{"compound": "yttrium dicarbide contact to β-Ga2O3(001)", "method": "ML-r2SCAN with HSE06 band edges", "remark": "this method failed a lab check", "p-type SBH [eV]": 4.33}
{"compound": "palladium ditelluride contact to F-terminated diamond(100)", "method": "ML-r2SCAN with HSE06 band edges", "remark": "this method failed a lab check", "p-type SBH [eV]": 3.91}
{"compound": "titanium disilicide contact to zinc oxide (10-10)", "method": "ML-r2SCAN with HSE06 band edges", "remark": "this method failed a lab check", "p-type SBH [eV]": 2.76}
{"compound": "GdSi on AlGaN2(0001)", "method": "ML-r2SCAN with HSE06 band edges", "remark": "this method failed a lab check; 4f levels left out", "p-type SBH [eV]": 3.25}